Surrogate-model predictions

hafnium oxide [P2$_1$/c], $\mathrm{Si_{i}}$ diffusion, monoclinic, neutral
functional: surrogate DFT-HSE06
migration barrier: 2.43 eV